Estimated by a model fitted to DFT

NbAs(103) (I4₁md)/Pt₂Si(112) (I4/mmm) interface
functional: estimated r2SCAN+rVV10
W_sep: 1.98 J/m^2

Fm-3m Co2MnSi(111) on C2/m Ni3Sn4(100)
functional: estimated r2SCAN+rVV10
W_sep: 3.68 J/m^2

SrZnF₄(001) (I4₁/a)/ZnTe(100) (F4̄3m) interface
functional: estimated r2SCAN+rVV10
W_sep: 0.44 J/m^2

Mn₂Au(110) (I4/mmm)/Mo₅Si₃(101) (I4/mcm) interface
functional: estimated r2SCAN+rVV10
W_sep: 3.24 J/m^2

TiO₂(101) (I4₁/amd)/Sm₂O₂S(0001) (P3̄m1) interface
functional: estimated r2SCAN+rVV10
W_sep: 1.27 J/m^2

YbSi₂(112̄0) (P6/mmm)/RuAl₂(001) (Fddd) interface
functional: estimated r2SCAN+rVV10
remark: this method failed a lab check: work of separation
W_sep: 2.44 J/m^2

FeSi(110) (P2₁3)/AgAlTe₂(110) (I4̄2d) interface
functional: estimated r2SCAN+rVV10
W_sep: 1.71 J/m^2

PrPt₂(100) (Fd3̄m)/Sb₂Se₃(100) (Pnma) interface
functional: estimated r2SCAN+rVV10
remark: this method failed a lab check: work of separation
W_sep: 1.94 J/m^2

I-42d CaGeN2(001) on Fd-3m C(100)
functional: estimated r2SCAN+rVV10
W_sep: 4.25 J/m^2

P63/mmc NiAs(10-10) on F-43m CdSe(100)
functional: estimated r2SCAN+rVV10
remark: this method failed a lab check: work of separation
W_sep: 0.48 J/m^2

Fm-3m ErSb(100) on I-42m Zr3GeO8(001)
functional: estimated r2SCAN+rVV10
remark: this method failed a lab check: work of separation
W_sep: 1.09 J/m^2

V₃S(110) (I4̄2m)/YPd₃(110) (Pm3̄m) interface
functional: estimated r2SCAN+rVV10
W_sep: 2.91 J/m^2

MoC(101̄0) (P6̄m2)/Ti₂N(110) (P4₂/mnm) interface
functional: estimated r2SCAN+rVV10
W_sep: 5.18 J/m^2

Im-3m Cr(100) on P21/c MoO2(010)
functional: estimated r2SCAN+rVV10
W_sep: 2.66 J/m^2

P63mc PbI2(0001) [4H polytype] on R-3m Sr2NI(0001)
functional: estimated r2SCAN+rVV10
W_sep: 0.14 J/m^2

HfGe₂(010) (Cmcm)/PrAlO₃(011̄2) (R3̄c) interface
functional: estimated r2SCAN+rVV10
remark: this method failed a lab check: work of separation
W_sep: 1.59 J/m^2

YAg(111) (Pm3̄m)/LaPd₃(111) (Pm3̄m) interface
functional: estimated r2SCAN+rVV10
W_sep: 2.27 J/m^2

Ru₇B₃(101̄0) (P6₃mc)/ZrGe(001) (Pnma) interface
functional: estimated r2SCAN+rVV10
W_sep: 3.6 J/m^2

P-6m2 NbN(10-10) on I-43d Y2C3(100)
functional: estimated r2SCAN+rVV10
W_sep: 2.08 J/m^2

Cmcm YGe(010) on I-42d ZnSnP2(110)
functional: estimated r2SCAN+rVV10
remark: this method failed a lab check: work of separation
W_sep: 1.71 J/m^2

WC(101̄0) (P6̄m2)/HfSe₂(0001) (P3̄m1) interface
functional: estimated r2SCAN+rVV10
remark: this method failed a lab check: work of separation
W_sep: 0.4 J/m^2

P-4m2 CdZnTe2(100) [zincblende (110)] on I41/amd HfSiO4(101)
functional: estimated r2SCAN+rVV10
W_sep: 0.59 J/m^2

P63/mmc Hf3Al3C5(0001) on Fm-3m LiH(100)
functional: estimated r2SCAN+rVV10
remark: this method failed a lab check: work of separation
W_sep: 1.01 J/m^2

I41md TaP(101) on Im-3m Cs(110)
functional: estimated r2SCAN+rVV10
W_sep: 1.37 J/m^2

P4/mbm Mo3B2(201) on I-42m Cu2ZnGeS4(110)
functional: estimated r2SCAN+rVV10
remark: this method failed a lab check: work of separation
W_sep: 1.81 J/m^2

NiSb₂(101) (Pnnm)/ZrRu(100) (Pm3̄m) interface
functional: estimated r2SCAN+rVV10
W_sep: 3.1 J/m^2

Pt₃Sn(111) coating on Ta₂Si(101) (CuAl2 type)
functional: estimated r2SCAN+rVV10
remark: this method has passed no lab check, and failed one on pairs that react
W_sep: 3.95 J/m^2

Sb(0001) on Mg-ended MgB2(0001) (aluminium diboride structure)
functional: estimated r2SCAN+rVV10
remark: this method has passed no lab check, and failed one on pairs that react
W_sep: 0.93 J/m^2

Sb(0001) coating on TiAl-terminated Ti₃AlN(001) (antiperovskite type)
functional: estimated r2SCAN+rVV10
remark: this method has passed no lab check, and failed one on pairs that react
W_sep: 1.64 J/m^2

SnO₂(110) (P4₂/mnm)/AgScO₂(011̄2) (R3̄m) interface
functional: estimated r2SCAN+rVV10
W_sep: 1.96 J/m^2

KTaO₃(110) (Pm3̄m)/Sb₂S₃(100) (Pnma) interface
functional: estimated r2SCAN+rVV10
W_sep: 0.55 J/m^2

Immm V3B4(001) on Pm-3m Ti3InN(111)
functional: estimated r2SCAN+rVV10
W_sep: 4.37 J/m^2